Surrogate-model predictions

Within ML-estimated HSE06, sulfur replacing an oxygen atom paired with yttrium substituting for hafnium in m-HfO2 (remark: shallow levels aren't counted) is found to have an energy of the +7/+5 transition above the valence band top of 0.54 eV.
The 1NN complex of the Si_Al substitutional defect with As at a site normally held by O in α-Al2O3 was studied in estimated HSE06 (remark: shallow levels aren't counted), where its +5/+4 level relative to the VBM equals 0.27 eV.